| crystal | symmetry | functional | intrinsic resistivity at 300 K [uOhm cm] |
|---|---|---|---|
| Ti4CN | #74 | ML-DFT-r2SCAN | 39 |
| TiWC2 | #8 | ML-DFT-r2SCAN | 34 |
| BiIn2SbTe4 | #10 | ML-DFT-PBEsol | 56 |
| Fe4Co8Ir3Rh6 | #65 | ML-DFT-r2SCAN | 20 |